Estimated by a model fitted to DFT

| Crystal | Functional | Work of separation W_sep [J/m²] |
|---|---|---|
| P-3m1 Sb2Te(0001) on Im-3m Ir3Ge7(110) | ML-predicted r²SCAN+rVV10 | 1.2 |